Learned estimates of DFT results for materials that may not exist (not simulated directly):

| Crystal | Symmetry | Method | Predicted E_gap [eV] |
|---|---|---|---|
| K₂As | P-6m2 | ML-r2SCAN | 0.1 |
| CaRh₄Ge₂ | I4/mmm | ML-r2SCAN | 0.0 |